Compound & Space group & Theory & Plasma frequency [eV] \\
\hline
Gd4RhVO2 & P2/m & ML-r²SCAN+rVV10 & 2.3 \\
Ti6IrSn & Pm-3 & ML-DFT (r2SCAN) & 2.4 \\
Ti36V9Sn3Mo & P4/mmm & ML-DFT (r2SCAN) & 1.8 \\
ScCoPdZn & F-43m & ML-DFT (r2SCAN) & 3.4 \\